ML-r2SCAN predicts that Cs$_2$RbPuO$_5$ in Immm has a hole mass of 3.9 m₀.

ML-r2SCAN+rVV10 gives Cs2Rh2ThS6 in C2/m a hole mass of 2.98 m₀.

ML-r2SCAN+rVV10 predicts that K$_2$Tc$_2$HI$_3$Cl$_{10}$ in Pmmn has a hole mass of 3.5 m₀.

ML-r2SCAN gives Sr$_2$HfSi$_3$O$_9$·H$_2$O in P2$_1$2$_1$2$_1$ a hole mass of 10.2 m₀.

ML-r2SCAN gives TbMo$_2$RuO$_9$ in C2/c a hole mass of 12.8 m₀.

ML-r2SCAN+rVV10 predicts that Tl$_{24}$CdSn$_3$At$_6$I$_2$Br$_{24}$ in P$\bar{1}$ has a hole mass of 0.73 m₀.

ML-r2SCAN predicts that RhGeSbO$_6$ in P$\bar{3}$1c has a hole mass of 3.6 m₀.

ML-r2SCAN+rVV10 gives RbH$_{10}$C$_7$Cl$_3$ in P4/mmm a hole mass of 3.5 m₀.

ML-r2SCAN gives Ca$_4$Zr$_3$GeO$_{12}$ in P$\bar{1}$ a hole mass of 3.8 m₀.

ML-r2SCAN+rVV10 gives K2TlAsBr6 in P3 a hole mass of 0.36 m₀.

ML-r2SCAN predicts that CaPr$_2$VZn$_2$CuO$_9$ in P4/mbm has a hole mass of 2.49 m₀.

ML-r2SCAN+rVV10 predicts that Na$_3$Sb in Fm$\bar{3}$m has a hole mass of 0.75 m₀.